Task: estimate the ML-r²SCAN+rVV10 result for amorphous (HfO$_{2}$)$_{0.62}$(TiO$_{2}$)$_{0.38}$ (remark: a learned potential made the glass).
Answer: Young's modulus (Y) 140 GPa

Q: What does ML-r²SCAN+rVV10 give for La$_{2}$AgSb$_{4}$ (No. 115)?
A: The bulk modulus K is 64 GPa.